Estimated by a model fitted to DFT

- bixbyite In2O3, complex of the Zn_In substitutional defect and interstitial Li at nearest-neighbour separation: ML-HSE06 energy gain upon Zn_In(-1) + Li_i(+1) → Zn_In–Li_i(0) 0.78 eV